Surrogate-model predictions

Q: What does estimated r2SCAN+rVV10 give for a monoclinic Ni3Sn4(20-1)/cubic NiAl(111) junction?
A: The interface separation energy is 2.96 J/m^2.